Surrogate-model predictions

Compound & Theory & Remark & Result \\
\hline
tetragonal Nb$_5$Te$_4$(110) with a tetragonal Ta$_2$B(101) overlayer & ML-r2SCAN+rVV10 & - & work per unit area to separate the interface into two free surfaces 2.23 J/m2 \\
orthorhombic ThS$_2$(100) with a tetragonal WB(112) overlayer & ML-r2SCAN+rVV10 & this method failed a lab check: work of separation & work per unit area to separate the interface into two free surfaces 1.61 J/m2 \\
cubic YbHg(100) with a hexagonal Ta$_4$AlC$_3$(0001) overlayer & ML-r2SCAN+rVV10 & - & work per unit area to separate the interface into two free surfaces 2.9 J/m2 \\
Im-3m Ta(100) on I23 Bi12GeO20(100) & ML-r2SCAN+rVV10 & this method failed a lab check: work of separation & work per unit area to separate the interface into two free surfaces 3.68 J/m2 \\
CuAu(101) coating on ZrSi(210) (FeB structure) & ML-r2SCAN+rVV10 & this method has passed no lab check, and failed one on pairs that react & reversible work per unit area to separate the interface into two free surfaces 2.8 J/m2 \\
cubic ThN(100) with a cubic PrPt$_2$(100) overlayer & ML-r2SCAN+rVV10 & - & work per unit area to separate the interface into two free surfaces 2.34 J/m2 \\
Ba(110) coating on CoSi(001) (FeSi structure) & ML-r2SCAN+rVV10 & this method has passed no lab check, and failed one on pairs that react & reversible work per unit area to separate the interface into two free surfaces 2.18 J/m2 \\
trigonal ZrSe$_2$(0001) with an orthorhombic Ca$_3$VN$_3$(010) overlayer & ML-r2SCAN+rVV10 & - & work per unit area to separate the interface into two free surfaces 0.89 J/m2 \\
hexagonal CuAlO$_2$(11-20) with a tetragonal Sn(100) overlayer & ML-r2SCAN+rVV10 & this method failed a lab check: work of separation & work per unit area to separate the interface into two free surfaces 0.63 J/m2 \\
cubic PbTe(100) with a cubic Ir(111) overlayer & ML-r2SCAN+rVV10 & this method failed a lab check: work of separation & work per unit area to separate the interface into two free surfaces 1.94 J/m2 \\
P42/mnm MoO2(100) on Pnma Ru2Si(001) & ML-r2SCAN+rVV10 & - & work per unit area to separate the interface into two free surfaces 1.68 J/m2 \\
cubic PdCu$_3$(100) with a cubic ZrMo$_2$(100) overlayer & ML-r2SCAN+rVV10 & - & work per unit area to separate the interface into two free surfaces 3.96 J/m2 \\
rhombohedral La$_2$GeI$_2$(0001) with a tetragonal BaTiO$_3$(210) overlayer & ML-r2SCAN+rVV10 & - & work per unit area to separate the interface into two free surfaces 0.36 J/m2 \\
Al(001) coating on BaF$_2$(110) (fluorite structure) & ML-r2SCAN+rVV10 & this method failed a lab check: a work of adhesion's change between two substrates & reversible work per unit area to separate the interface into two free surfaces 0.45 J/m2 \\
monoclinic NbTe$_2$(20-1) with a cubic DyH$_2$(111) overlayer & ML-r2SCAN+rVV10 & - & work per unit area to separate the interface into two free surfaces 1.41 J/m2 \\
cubic AgI(111)A with a cubic Th(111) overlayer & ML-r2SCAN+rVV10 & this method failed a lab check: work of separation & work per unit area to separate the interface into two free surfaces 1.39 J/m2 \\